{"compound": "gallium aluminum sulfide GaAlS3", "space_group": "Pban", "system": "300 K", "method": "ML-r²SCAN", "isotopically pure lattice thermal conductivity [W m⁻¹ K⁻¹]": 7.6}
{"compound": "C7H10O5", "space_group": "P2_1", "method": "ML-r2SCAN+rVV10", "effective mass of holes [m_e]": 9.2}
{"compound": "Cs2Sc2HfS6", "space_group": "P1", "method": "ML-r²SCAN", "high-frequency dielectric constant": 5.20}
{"compound": "junction between CdSe and InAlAs (75% In) on In0.25Al0.75As(001)", "method": "ML-HSE06 + SOC", "remark": "this method failed a lab check", "VBM of CdSe relative to In0.75Al0.25As [eV]": -0.69}
{"compound": "BiOs on amorphous HfO2 with 7 O/nm² between them", "method": "ML-r²SCAN", "remark": "a learned potential made the glass", "unrelaxed work of separation [J m-2]": 1.78}
{"compound": "VCu6Ga6", "space_group": "P21/c", "method": "ML-GGA-PBEsol", "formation enthalpy [eV per atom]": -0.12}
{"compound": "CsGePo3Se", "space_group": "P2_12_12_1", "method": "ML-r2SCAN+rVV10", "K0 [GPa]": 15.2}
{"compound": "cubic Yb(111)/tetragonal ZnSiAs2(110) interface", "method": "ML-r2SCAN+rVV10 with HSE06 band edges", "remark": "this method failed a lab check", "Schottky barrier height for electrons [eV]": 0.90}